{"compound": "melt-quenched amorphous InGeSe (atomic ratio In:Ge:Se = 11:22:67)", "method": "ML-r2SCAN+rVV10", "remark": "a learned potential made the glass", "formation energy [eV per atom]": -0.27}
{"compound": "melt-quenched amorphous Al–Mg–Hf–O (18.6 at.% Al, 17.8 at.% Mg, 5.9 at.% Hf and 57.6 at.% O)", "method": "ML-r2SCAN+rVV10", "remark": "a learned potential made the glass", "formation energy [eV per atom]": -3.22}
{"compound": "amorphous Al46Si43Ba11 oxide", "method": "ML-r2SCAN+rVV10", "remark": "a learned potential made the glass", "formation energy [eV per atom]": -3.14}
{"compound": "melt-quenched amorphous Zn–W–P–O (24.9 at.% Zn, 10.9 at.% W, 1.9 at.% P and 62.3 at.% O)", "method": "ML-r2SCAN+rVV10", "remark": "a learned potential made the glass", "formation energy [eV per atom]": -1.95}
{"compound": "a-NiAlSi (atomic ratio Ni:Al:Si = 76:18:6)", "method": "ML-DFT (r2SCAN)", "remark": "a learned potential made the glass", "formation energy [eV per atom]": -0.25}
{"compound": "melt-quenched amorphous Si–Al–B–O (17.5 at.% Si, 12.8 at.% Al, 6.2 at.% B and 63.5 at.% O)", "method": "ML-r2SCAN+rVV10", "remark": "a learned potential made the glass", "formation energy [eV per atom]": -2.94}
{"compound": "amorphous W54Ge27Si19 oxide", "method": "ML-r2SCAN+rVV10", "remark": "a learned potential made the glass", "formation energy [eV per atom]": -2.20}
{"compound": "melt-quenched amorphous Al–Hf–Nb–Ta–O (17.7 at.% Al, 7.6 at.% Hf, 7.6 at.% Nb, 1.7 at.% Ta and 65.3 at.% O)", "method": "ML-r2SCAN+rVV10", "remark": "a learned potential made the glass", "formation energy [eV per atom]": -3.23}
{"compound": "amorphous S68Ca32 oxide", "method": "ML-r2SCAN+rVV10", "remark": "a learned potential made the glass", "formation energy [eV per atom]": -2.30}
{"compound": "melt-quenched amorphous B–Si–La–O–N (22.1 at.% B, 14.5 at.% Si, 6 at.% La, 30.5 at.% O and 27 at.% N)", "method": "ML-r2SCAN+rVV10", "remark": "a learned potential made the glass", "formation energy [eV per atom]": -1.99}
{"compound": "amorphous Hf43Sc37Al20 oxynitride with 29% N", "method": "ML-r2SCAN+rVV10", "remark": "a learned potential made the glass", "formation energy [eV per atom]": -3.05}
{"compound": "amorphous Ti62Sb23Ta15 oxide", "method": "ML-r2SCAN+rVV10", "remark": "a learned potential made the glass", "formation energy [eV per atom]": -2.85}
{"compound": "amorphous Sb47Sn35Ti18 oxide", "method": "ML-r2SCAN+rVV10", "remark": "a learned potential made the glass", "formation energy [eV per atom]": -1.88}
{"compound": "melt-quenched amorphous Lu–Hf–Si–O (18.2 at.% Lu, 15.3 at.% Hf, 2.9 at.% Si and 63.6 at.% O)", "method": "ML-r2SCAN+rVV10", "remark": "a learned potential made the glass", "formation energy [eV per atom]": -3.69}
{"compound": "melt-quenched amorphous Ge–Ba–Sc–O (26.7 at.% Ge, 6.8 at.% Ba, 2.5 at.% Sc and 64 at.% O)", "method": "ML-r2SCAN+rVV10", "remark": "a learned potential made the glass", "formation energy [eV per atom]": -2.13}
{"compound": "melt-quenched amorphous NiSiB (atomic ratio Ni:Si:B = 13:71:16)", "method": "ML-DFT (r2SCAN)", "remark": "a learned potential made the glass", "formation energy [eV per atom]": 0.22}